These calculated values have been blurred a little, so none is exact

Crystal; System; Theory; Result
polar orthorhombic HfO2; Sr_Hf-Zr_Hf pair; approximate HSE06; binding energy (positive if they attract) (between neutral defects) -0.29 eV
wurtzite GaN; Ge_Ga substitutional defect and a single Ca atom replacing Ga on neighbouring sites; approximate HSE06; ε(+1/0) − E_V 0.16 eV